These calculated values have been blurred a little, so none is exact

According to approximate hybrid DFT (HSE06), the P–vacancy complex (P_Si–v_Si) in alpha-quartz O2Si (space group P3_221) (remark: P_Si–v_Si(-1) has rearranged away from the named sites; the host may rearrange around P_Si–v_Si(-1); P_Si–v_Si(-3) may not be converged) has an Ec − ε(-1/-3) of 2.55 eV.